Machine-learning estimates, not calculations

## Ag2SiO3(001) [P212121] with a Ru(10-11) [P63/mmc] overlayer
ML-r2SCAN+rVV10 results
remark: this method failed a lab check: work of separation
ideal work of separation: 2.65 J m-2

## SrZnO2(001) [Pnma] with a Pt(100) [Fm-3m] overlayer
ML-r2SCAN+rVV10 results
remark: this method failed a lab check: work of separation
ideal work of separation: 1.89 J m-2